Neural-network predictions for materials that may not exist.

glassy ZnOxNy (N/(N+O) = 0.28) by ML-r²SCAN+rVV10 (remark: a learned potential made the glass) -> density 5.37 g/cm³
glassy Zn0.68Ga0.32O1.16 by ML-r²SCAN+rVV10 (remark: a learned potential made the glass) -> density 5.36 g/cm³
glassy Ge19S50Se31 by ML-r²SCAN+rVV10 (remark: a learned potential made the glass) -> density 3.10 g/cm³
glassy Al0.6Zr0.2Hf0.13Si0.07O1.7 by ML-r²SCAN+rVV10 (remark: a learned potential made the glass) -> density 4.65 g/cm³
glassy Ag18S29Te53 by ML-r²SCAN+rVV10 (remark: a learned potential made the glass) -> density 5.67 g/cm³
melt-quenched amorphous Ca56Ga25Ge11In8 by ML-r²SCAN+rVV10 (remark: a learned potential made the glass) -> density 3.11 g/cm³
amorphous Si56B29Sc15 oxide by ML-r²SCAN+rVV10 (remark: a learned potential made the glass) -> density 2.33 g/cm³
glassy Ga0.96Na0.04O1.46 by ML-r²SCAN+rVV10 (remark: a learned potential made the glass) -> density 5.15 g/cm³
glassy Se68Y32 by ML-r²SCAN+rVV10 (remark: a learned potential made the glass) -> density 5.14 g/cm³
melt-quenched amorphous B15Ni12Ti17Zr56 by ML-r2SCAN (remark: a learned potential made the glass) -> density 6.26 g/cm³
glassy Ge11Se60Te29 by ML-r²SCAN+rVV10 (remark: a learned potential made the glass) -> density 4.74 g/cm³
amorphous Ta65Si25B10 by ML-r2SCAN (remark: a learned potential made the glass) -> density 13.24 g/cm³
glassy Ga39Sb31Te30 by ML-r²SCAN+rVV10 (remark: a learned potential made the glass) -> density 5.66 g/cm³
amorphous Zr82Hf18 oxynitride with 74% N by ML-r²SCAN+rVV10 (remark: a learned potential made the glass) -> density 6.40 g/cm³
glassy In0.5P0.31Sn0.19O1.905 by ML-r²SCAN+rVV10 (remark: a learned potential made the glass) -> density 5.43 g/cm³
melt-quenched amorphous Co59Fe31P10 by ML-r2SCAN (remark: a learned potential made the glass) -> density 8.10 g/cm³